At the ML-r²SCAN level, the (110) surface of Zr2FePtSb2 (I-42d) shows an IP of 4.08 eV.
According to ML-r2SCAN+rVV10, a (001)-oriented surface of Ba2SiP4-oP56 has an IP of 3.34 eV.
At the ML-r2SCAN+rVV10 level, a (10-1)-oriented surface of monoclinic Na3InCr2Se6 (sodium indium chromium selenide) (C2/m) shows an IP of 5.01 eV.
According to ML-r²SCAN, a (101)-oriented surface of orthorhombic Li2PbCl4 (lithium lead chloride) (Imma) has an IP of 6.73 eV.
According to ML-r2SCAN+rVV10, a (010)-oriented surface of orthorhombic BaTiTeO6 (Pmc21) has an IP of 6.22 eV.
At the ML-r²SCAN level, a (010)-oriented surface of triclinic BaScLaBiO6 (P-1) shows an IP of 4.83 eV.
According to ML-r²SCAN, a (11-20)-oriented surface of rhombohedral FeAcO3 (iron actinium oxide) (R3c) has an IP of 5.38 eV.
At the ML-r2SCAN+U level, a (011)-oriented surface of orthorhombic NdCrWO6 (neodymium chromium tungsten oxide) (Pna21) (remark: 4f levels left out) shows an IP of 5.18 eV.
At the ML-r²SCAN level, a (10-4)-oriented surface of monoclinic SrGe2O4 (P21/c) shows an IP of 5.59 eV.
At the ML-r²SCAN level, a (010)-oriented surface of monoclinic SrCa2F7 (strontium calcium fluoride) (Cm) shows an IP of 8.13 eV.
At the ML-r2SCAN+rVV10 level, a (010)-oriented surface of monoclinic trizinc diarsenate (Zn3(AsO4)2) (P21/c) shows an IP of 7.60 eV.
According to ML-r²SCAN, the (13-3) surface of AgAu2Sc2PdO6 (C2/m) has an IP of 5.29 eV.